# Output of a DFT surrogate

Calculations on UO4Cl6 (C2/c) with ML-r2SCAN+rVV10 yield an energy advantage of parallel spin alignment over the best alternative arrangement of 0 meV per magnetic atom. Calculations on Ca2BeNi3As4 (P-4m2) with ML-r²SCAN yield an Im ε_inter at ħω = 1.5 eV of 10.3. With ML-r²SCAN, we obtain for Sr2La2O5 (Pnna) a ρ of 5.64 g/cm3. Calculations on In on Cd's site in CdYAsSe (R3m) (in the growth that favours it most) with ML-r2SCAN+rVV10 with HSE06 band edges (remark: further charges may be stable) yield a defect formation energy of the +1 charge state for E_F at the valence band edge of -0.64 eV. Calculations on AgTeSiP3 (Cm) with ML-r2SCAN+rVV10 yield a ρ of 4.44 g/cm3. Calculations on GaZrZn4 (Pmmm) with ML-r²SCAN yield an Im ε_inter at ħω = 3 eV of 18.6. With ML-r2SCAN+U, we obtain for Na3CoF6 (P21/c) a vibrational Helmholtz free energy at 600 K of -99 meV per atom. Calculations on Cs2CuGaI6 (Pm) with ML-HSE yield a double refraction of 0.055. Calculations on VNb3Cr2 (Cmmm) with ML-r²SCAN yield a modulus of elasticity in tension of 114 GPa. Calculations on ScTiW6 (P4/mmm) with ML-r²SCAN yield a mean imaginary dielectric constant ε₂ due to interband transitions at wavelengths of 800 to 2500 nm of 40.6. Calculations on BaCr2VO6 (Cmcm) with ML-r2SCAN+U yield a C44 of 35.2 GPa. With ML-r2SCAN shifted to the HSE06 gap, we obtain for Rb2CoNaH6 (P-3m1) a direct contribution to the absorption coefficient at 589 nm of 0.0 per μm.